Properties predicted by machine learning

| formula | space group | functional | estimated bandgap [eV] |
|---|---|---|---|
| CsRbFe2F8 | C2/m | ML-r2SCAN+U+rVV10 | 3.84 |